Estimates, from a fitted model

Columns: ML-estimated fundamental gap [eV]; ML-estimated melting temperature T_m [K]; ML-estimated zero-frequency dielectric constant; ML-estimated formation enthalpy [eV/atom]; ML-estimated highest optical mode frequency [cm⁻¹]
RbYbSe1.96Te0.04, 2.0 1500 11 -1.82 176
SnBi2Sb2Te6.79S0.21 (P-3m1, trigonal), 0.25 820 210 -0.21 167
Na2Pd0.75Ir0.25O3, 0.9 1100 12 -1.32 629
BiTlZr2S6, 1.3 1300 38 -1.20 363
Rb2SnBr5.76I0.24, 2.6 790 7.8 -1.42 218
ZnCu3Se2F4, 1.7 850 9 -1.32 423
InAs0.65Sb0.35 (F-43m), 0.15 980 16 -0.23 215
P2Bi2PbO9, 3.4 1300 33 -1.97 1046
GaRbTe2, 1.7 1000 9 -0.83 226
Rb2AgPS3.76Sn0.24, 2.5 920 8 -0.86 594
Ho8Sn5Tl4Se24, 1.2 1300 20 -1.22 226
tristrontium diantimonide, 1.2 1700 17 -1.14 151
RbScBeTe3, 1.5 1300 14 -1.11 416
PrCo0.8Cu0.2O2.985, 0.8 1800 22 -2.53 652
CuNa3B5O10, 2.9 1100 5.8 -2.41 1451
Ca0.4Co1.6GeO4 (Pnma, orthorhombic), 3.1 1700 10 -1.88 812
GaO9Br3, 4.8 560 7.7 -0.33 890
BiYbO3, 3.3 1900 30 -2.57 614
BrCN3O6, 3.1 330 4.7 -0.12 2318
La1.6Ti0.4O2.28N0.66, 2.2 2100 52 -3.20 745
CrCoBO4, 3.1 1800 9 -2.21 1143
Ba3As6N8O6, 3.8 1200 11 -0.98 1000
HoKTe2, 2.4 1600 11 -1.58 152
Cs0.16K0.84O1.87 (I4/mmm, tetragonal), 1.8 710 6.3 -0.99 1149
Mg0.79Cu0.21Ti2O5 (Cmcm, orthorhombic), 2.2 1800 19 -3.14 815
CoNa3C6N6, 4.7 590 5.3 -0.13 2131
As0.09P0.91, 0.44 840 12 -0.04 497
HHo5O13S2, 6.1 1700 12 -3.01 1676
BaTa2F11.04Cl0.96, 6.1 710 7.6 -3.45 761
Ru0.9Pd0.1S2, 1.2 1700 17 -0.65 462
Cu2.7Li0.3TaTe4, 1.5 1200 9 -0.35 285
Ag2InTlS3, 1.8 870 21 -0.41 333